Estimates from a network trained on simulations for possibly hypothetical materials.

- Bi4MgV3O12 (I4/mmm): ML-r2SCAN+U shifted to the HSE06 gap Δn at 589 nm 0.184
- Ca3Zr4Nb3RuAu7 (C2/m): ML-r²SCAN average volume per atom 20.8 Å³/atom
- triclinic Ca$_4$MgCr$_3$Si$_{10}$O$_{30}$ (P1): ML-r2SCAN+U E(VB) − E(VB−1) in the spin channel of the valence-band maximum 0.044 eV
- orthorhombic Sr$_3$AuAl$_4$ (Pmmn): ML-r²SCAN reflection dip wavelength λ$_{dip}$ 448 nm
- rhombohedral Al$_2$Ni$_4$Pd (R-3m): ML-r²SCAN speed of sound (transverse waves) 3.10 km s⁻¹
- BiV2IrO8 (Cmmm): ML-r2SCAN+U calculated density 7.69 g/cc
- monoclinic AgZr$_6$Al$_5$ (C2/m): ML-r²SCAN DOS at the Fermi level 0.696 per eV per atom
- monoclinic (Br$_2$H$_6$)(H$_2$PO$_4$)$_2$ (P2$_1$/c): ML-r2SCAN+rVV10 density of states effective mass for electrons 1.99 m_e
- orthorhombic KMgI$_3$ (Cmc2$_1$): ML-r2SCAN+rVV10 speed of longitudinal sound waves 2.46 km s⁻¹
- rhombohedral SrHf$_4$Se$_8$ (R-3m): ML-r²SCAN Young modulus 62 GPa
- Sc3AuN (Pm-3m, no. 221): ML-r²SCAN Re(ε) at 633 nm 8.1
- rhombohedral YAl$_2$Ag$_2$Sn$_2$ (R-3m): ML-r²SCAN mean imaginary dielectric constant ε₂ due to interband transitions at wavelengths of 800 to 2500 nm 27.2
- orthorhombic ordered LuI$_{2.5}$Cl$_{0.5}$ (F222): ML-r²SCAN highest transverse thin-film piezoelectric coefficient e$_{31}$,f 0.041 C/m²
- InP/Hg0.125Zn0.875S0.4375Te0.5625 on InP(110): ML-HSE06 with spin–orbit coupling estimated bandgap of InP 1.39 eV
- trigonal SrMg$_2$Bi$_2$ (P-3m1): ML-r2SCAN+rVV10 stiffness matrix element C$_{33}$ 70 GPa
- triclinic Sr$_3$Te$_3$Pb$_3$S$_4$ (P-1): ML-r2SCAN with spin–orbit coupling r²SCAN bandgap including SOC 0.68 eV
- NiIn2O4 (Fd-3m), at 300 K: ML-r²SCAN tunnelling contribution as a percentage of thermal conductivity 2.2
- orthorhombic CuAg$_4$Sn$_3$P$_4$O$_{16}$ (Pbca): ML-r2SCAN shifted to the HSE06 gap estimated absorption onset relative to the band gap 0.096 eV
- tetragonal ScAl(PO$_4$)$_2$ (I-4m2): ML-r²SCAN lattice vibrational free energy at 50 K 97.6 meV/atom
- orthorhombic Ba$_5$Al$_2$ (Ibam): ML-r²SCAN unscreened intraband plasma energy 1.08 eV
- triclinic Ba$_3$Hf$_3$Fe$_2$WO$_{15}$ (P-1): ML-r2SCAN+U shifted to the HSE06 gap birefringence in the long-wavelength limit 0.052
- Y2BeFe8IrAu2 (P4/mmm): ML-r²SCAN Re(ε) at 633 nm -4.1
- rhombohedral Zn$_2$MnHfO$_6$ (R3): ML-r2SCAN+U estimated volume deformation potential of the minimum direct band gap -4.82 eV
- monoclinic CaYZr$_2$O$_6$ (P2$_1$): ML-r2SCAN+U shifted to the HSE06 gap Δn at 589 nm 0.63